ML-r2SCAN gives a dilute Al solute in Cu (space group Fm-3m) a heat of solution from its element of -0.8 eV.

ML-HSE06 predicts that triclinic Rb3MnRh2Sn4O14 (space group P-1) has an estimated band gap of 2.8 eV.

ML-HSE06 with spin–orbit coupling gives a GaPSb (Sb fraction 0.625)/AlAsP (P fraction 0.125) heterostructure, (110) orientation, at the in-plane lattice constant of InP (remark: this method failed a lab check) an electron barrier from the first layer into the second of -0.1 eV.

ML-r2SCAN gives tetragonal PaBO4 (space group I4_1/amd) a mean electron effective mass of 15 electron masses.

ML-r2SCAN predicts that the (110) surface of RhTa3P2 (space group I41md) has a surface energy of 1.9 J/m².

ML-evGW0 predicts that monoclinic NaTlMnBr4 (space group P2_1/m) has an estimated band gap of 5.6 eV.

ML-r2SCAN+rVV10 predicts that the (111) surface of TmNiSn3 (space group Cmmm) has a surface energy of 1.1 J/m².

ML-r2SCAN with HSE06 band edges gives Pd3Sn on Ge(111) (remark: this method failed a lab check) an electron barrier of 0.7 eV.

ML-PBEsol predicts that the (110) surface of Ba4Ga6O13 (space group Iba2) has a surface energy of 1.0 J/m².

an ML model of a learned potential predicts that a-As48Si52 has a density of 3.8 g/cm³.

ML-r2SCAN+rVV10 gives monoclinic RbHC4O4Cl6 (space group C2/c) a hole mass of 9 m_e.

ML-r2SCAN+rVV10 with HSE06 band edges predicts that I4/mmm NbGa3(001) on P63/mmc K3Sb(0001) (remark: this method failed a lab check) has an electron barrier of 0.0 eV.